Machine-learning estimates, not calculations

ML-predicted r2SCAN+rVV10 predicts that Mo2B(211)/Ge2Sb2Te5(0001) (remark: this method failed a lab check: work of separation) has a work of separation of 2.03 J/m².
ML-predicted r2SCAN+rVV10 predicts that Ca3PN(110)/CuAlS2(101) has a work of separation of 0.95 J/m².